Estimates for ideal, clean interfaces

estimated r2SCAN+rVV10 run on cubic Pd13Te3(100) grown on rhombohedral Ca2AsI(10-14) (remark: this method failed a lab check: work of separation) finished: W_sep = 1.58 J m⁻²
estimated r2SCAN+rVV10 run on Fm-3m ThP(100) on Fd-3m YRh2(100) finished: W_sep = 2.66 J m⁻²